Formula	Symmetry	Functional	Result
B13H13N3O2	P-1	ML-r2SCAN+rVV10	splitting between the lowest and second-lowest conduction bands 0.1 eV
VAsO4	Cmcm	ML-r2SCAN+U	stiffness matrix element C66 58 GPa